Formula  Symmetry  Functional  Vibrational Helmholtz energy A_vib at 50 K [meV atom⁻¹]
La2Cr2SiSO6  P2_1/c  ML-DFT (r2SCAN)  64